Surrogate-model predictions

o-hafnia (#29), Al_Hf-In_Hf complex
functional: ML-predicted HSE06
remark: shallow levels aren't counted
(-2/0) transition level above the valence band: 1.44 eV

diamond cubic Si (Fd-3m), Ti on Si's site next to interstitial K
functional: estimated HSE06
complex binding energy (> 0 is attractive) for neutral defects: 0.21 eV

4H-silicon carbide, Sb_C-Hᵢ complex
functional: ML-predicted HSE06
complex binding energy (> 0 is attractive) for (Sb_C–Hᵢ)⁺² from Sb_C⁺¹ + Hᵢ⁺¹: -0.09 eV

corundum aluminum oxide (#167), V_O-mediated P_O diffusion, q = -1
functional: ML-r2SCAN
migration barrier: 4.81 eV